The (401) surface of Li2CdGa2S5 (space group C2221) was studied in ML-r2SCAN+rVV10, where its surface energy γ equals 0.66 J m-2.
(SiO2)0.568(B2O3)0.235(GeO2)0.198 glass was studied in ML-r2SCAN (remark: a learned potential made the glass), where its ε(0) equals 3.92.
Ge65Sb35 glass was studied in ML-r2SCAN+rVV10 (remark: a learned potential made the glass), where its dens. equals 5.67 g/cm³.
Within ML-r2SCAN, a neutral vacant oxygen site (Va_O) in tetragonal I1 O3 Sc1 Sr2 (space group P4/nmm) (O-rich) is found to have an E_form of 6.58 eV.
tetragonal In1 Ni4 Pt5 (space group P4/mmm) was studied in ML-r2SCAN, where its E_f equals -0.20 eV atom⁻¹.
The (11-21) surface of Hf5Ge4 (space group P63/mcm) was studied in ML-r2SCAN, where its surface energy γ equals 1.77 J m-2.
Within ML-HSE06, orthorhombic Br2 Se2 U1 (space group Pnma) is found to have an electronic dielectric constant of 5.42.
a GaPSb (Sb content 87.5%)/In0.875Al0.125As0.0625P0.9375 heterostructure (substrate: InP(001)) was studied in ML-HSE06 + SOC (remark: this method failed a lab check), where its VBO (GaP0.125Sb0.875 − In0.875Al0.125As0.0625P0.9375) equals 1.14 eV.
Ce3CN (space group Cmcm) was studied in ML-r2SCAN, quasi-harmonic to first order, where its r²SCAN orientation-averaged coefficient of linear thermal expansion at 300 K equals 9.3 10⁻⁶/K.
S in hcp Co at 550 K was studied in ML-r2SCAN, where its segregation free energy at grain boundaries (ΔF_seg) equals -0.97 eV.
an a-LaO0.33N0.78/1L MoS2 gate stack was studied in ML-r2SCAN with hybrid band edges (remark: a learned potential made the glass; this method failed a lab check), where its CBO (La1O0.33N0.78 − MoS2) equals 1.64 eV.
RhSn2 on ZnO(10-10) was studied in ML-r2SCAN with HSE06 band edges (remark: this method failed a lab check), where its Schottky barrier height for electrons equals 0.01 eV.
tetragonal Ag1 Br6 Ca2 Sn1 (space group P4122) was studied in ML-r2SCAN+rVV10, where its bulk modulus K equals 25.9 GPa.
cubic Ce1 W2(211) surface (space group Fd-3m) was studied in ML-r2SCAN, where its surface energy γ equals 2.16 J m-2.
Zn2ScWO6 (space group C2/m) was studied in ML-r2SCAN+U, where its hole effective mass mh* equals 5.6 mₑ.
tetragonal Cd3 Mg2 S1 Te5 Zn1 (space group I-42m) was studied in ML-r2SCAN, where its ε∞ (r2SCAN) equals 6.33.
A neutral Hg vacancy in Cs2Hg2S3 (space group Amm2) (Hg-rich) was studied in ML-r2SCAN+rVV10, where its E_form equals 1.66 eV.
Within ML-r2SCAN, ReGe18N30H11 (space group P1) is found to have a predicted bandgap of 1.11 eV.
Within ML-r2SCAN, tetragonal Al1 C4 V8(110) surface (space group I4/m) is found to have a surface energy γ of 2.78 J m-2.
A dilute Pt solute in Ti (space group P6/mmm) was studied in ML-r2SCAN, where its enthalpy of dissolution of the solute from its elemental form equals -1.81 eV.
a Pb(111) contact to 1L arsenene was studied in ML-r2SCAN+rVV10, where its rigid work of separation equals 0.41 J m-2.
Within ML-r2SCAN with HSE06's shift, amorphous Hf74Ni24Ta2 oxide (remark: a learned potential made the glass; this method failed a lab check) is found to have a predicted Tauc-plot optical bandgap of 4.80 eV.
Within ML-r2SCAN+rVV10, monolayer Bi2Se3 on NbN(100) is found to have a rigid work of separation of 1.55 J m-2.
Within ML-r2SCAN, the Pb3Sb/a-ZrO2 interface (remark: a learned potential made the glass; this method failed a lab check) is found to have a Φm,eff of 4.21 eV.